Machine-learning estimates, not calculations

| compound | symmetry | case | functional | result |
|---|---|---|---|---|
| 2H-WSe₂ | - | C–Re complex (C_Se–Re_W) | ML-predicted HSE06 hybrid DFT | binding energy (positive if they attract) (between neutral defects) 1.17 eV |
| HfO2 | Pca21 | Nb on Hf's site next to Si on Hf's site | ML-estimated HSE06 hybrid DFT | binding energy (positive if they attract) (Nb_Hf(-4) + Si_Hf(-2) → Nb_Hf–Si_Hf(-6)) -0.69 eV |
| monoclinic ZrO₂ | - | Sr–W complex (Sr_Zr–W_Zr) | ML-HSE06 hybrid DFT | binding energy (positive if they attract) (Sr_Zr(-2) + W_Zr(-1) → Sr_Zr–W_Zr(-3)) -0.23 eV |
| diamond (C) | - | Li–F complex (Li_C–Fᵢ) | ML-HSE06 hybrid DFT | binding energy (positive if they attract) (between neutral defects) 4.57 eV |
| zinc-blende GaAs | - | In–Cl complex (In_Ga–Clᵢ) | ML-estimated HSE06 hybrid DFT | binding energy (positive if they attract) (In_Ga(0) + Cl_i(-1) → In_Ga–Cl_i(-1)) 0.15 eV |
| wurtzite ZnO | P63mc | vacancy of Zn next to interstitial Be | ML-estimated HSE06 hybrid DFT | binding energy (positive if they attract) (Fermi level at mid-gap) 4.15 eV |
| alpha-quartz SiO₂ | - | N–O complex (N_O–Oᵢ) | estimated HSE06 hybrid DFT | binding energy (positive if they attract) (N_O(0) + O_i(0) → N_O–O_i(0)) 2.02 eV |
| C-type Sc₂O₃ | - | Mg–Cr complex (Mg_Sc–Crᵢ) | estimated HSE06 hybrid DFT | binding energy (positive if they attract) (Mg_Sc(-1) + Cr_i(+1) → Mg_Sc–Cr_i(0)) 0.68 eV |